1. tetragonal zinc tantalum oxide (ZnTa2O6) (P42/mnm, No. 136), tantalum-site vacancy (V_Ta): ML-r²SCAN with HSE06 band edges (remark: further charges may be stable) (0/-) charge transition level above the VBM 1.23 eV
2. monoclinic Sb2Te5 (Cm, No. 8), substitutional selenium on the antimony site (Se_Sb): ML-HSE06 (remark: further charges may be stable) (0/-) charge transition level above the VBM 0.19 eV
3. BiRhSe (P213), As on Se's site: ML-HSE06 (remark: further charges may be stable) (0/-) charge transition level above the VBM 0.00 eV
4. BaNa4Sr3Si4Ag4O16 (R3c), Ge on Ag's site: ML-DD-RSH-CAM (remark: further charges may be stable) (0/-) charge transition level above the VBM 4.66 eV
5. monoclinic barium scandium aluminum oxide (Ba6Sc2Al4O15) (Cc, No. 9), aluminum-site vacancy (V_Al): ML-r²SCAN with HSE06 band edges (remark: further charges may be stable) (0/-) charge transition level above the VBM 1.60 eV
6. orthorhombic cadmium sulfide (CdS) (Pnma, No. 62), substitutional arsenic on the sulfur site (As_S): ML-r²SCAN+rVV10 with HSE06 band edges (remark: further charges may be stable) (0/-) charge transition level above the VBM 0.96 eV
7. orthorhombic tin telluride (SnTe) (Pnma, No. 62), substitutional nickel on the tin site (Ni_Sn): ML-HSE06 (remark: further charges may be stable) (0/-) charge transition level above the VBM 0.23 eV
8. olivine-type Ca2SiSe4, substitutional aluminum on the silicon site (Al_Si): ML-r²SCAN+rVV10 with HSE06 band edges (remark: further charges may be stable) (0/-) charge transition level above the VBM 0.74 eV
9. LiTaO2 (P63/mmc), N on O's site: ML-DD-RSH-CAM (remark: further charges may be stable) (0/-) charge transition level above the VBM 0.25 eV
10. K2Y4Sn2S11 (P4/ncc), Co on K's site: ML-r²SCAN+rVV10 with HSE06 band edges (remark: further charges may be stable) (0/-) charge transition level above the VBM 2.16 eV
11. orthorhombic Mg2GeO4 (Imma, No. 74), substitutional nitrogen on the oxygen site (N_O): ML-r²SCAN with HSE06 band edges (remark: further charges may be stable) (0/-) charge transition level above the VBM 2.65 eV
12. CdBi2Sb2O9 (Cmc21), Li on Cd's site: ML-r²SCAN with HSE06 band edges (remark: further charges may be stable) (0/-) charge transition level above the VBM 0.80 eV
13. tetragonal beryllium cadmium telluride (BeCdTe2) (P-4m2, No. 115), substitutional lithium on the cadmium site (Li_Cd): ML-r²SCAN+rVV10 with HSE06 band edges (remark: further charges may be stable) (0/-) charge transition level above the VBM 0.08 eV
14. Cu2WO4 (P-1), Nb on W's site: ML-r²SCAN with HSE06 band edges (remark: further charges may be stable) (0/-) charge transition level above the VBM 0.73 eV
15. B3 MgS, substitutional carbon on the sulfur site (C_S): ML-DD-RSH-CAM (remark: further charges may be stable) (0/-) charge transition level above the VBM 3.41 eV
16. trigonal strontium platinum oxide (Sr5Pt2O9) (P321, No. 150), substitutional lithium on the strontium site (Li_Sr): ML-r²SCAN with HSE06 band edges (remark: further charges may be stable) (0/-) charge transition level above the VBM 0.96 eV